Output of a DFT surrogate for known or invented materials (not first-principles results):

ML-r2SCAN+rVV10 with HSE06 band edges run on P4_2/mnm TiO2(100) on I4/mmm Ca2ZnN2(001) finished: valence band offset ΔEv (positive if lower in the substrate) = -2.6 eV